Estimates, from a fitted model

Columns: ML-estimated heat of formation [eV/atom]; ML-estimated Debye temperature [K]; ML-estimated bulk modulus [GPa]
Si6Tm2O = -0.84 430 109
NH4Fe(SO4)2 = -1.24 390 34.5
Tb2AlW6Au3 = -0.15 260 199
NdO2 = -3.24 410 156
GdN10 = 0.16 280 30.2
SnTe2 = -0.21 150 29.0
LiNO2 (Imm2) = -1.00 360 26.5
LaAl0.6Ni4.4 = -0.35 360 127
Pr2Sn2S7 (Fd-3m) = -1.41 300 74
CeC = -0.47 290 88
Cs2LiGdCl6 = -2.48 190 22.8
Ce3RuO7 = -3.12 400 149
Eu2H3NaO = -1.26 310 39.6
Li2PdCl4 (P4/mmm) = -1.52 240 20.2
FeBrO = -1.25 230 32.6
Ta3Sn2AgO12 = -2.46 400 188